Predictions of a model fitted to DFT for materials that may not exist (not calculations):

## trigonal NiZn2 (space group #164)
ML-r²SCAN results
plasma frequency: 6.96 eV